## CaSn2S4 [Pnma]
ML-r2SCAN+rVV10 results
D_calc: 3.75 g/cm3